{"compound": "OCoSc", "space_group": "Imma", "method": "ML-r2SCAN meta-GGA", "shear modulus [GPa]": 75}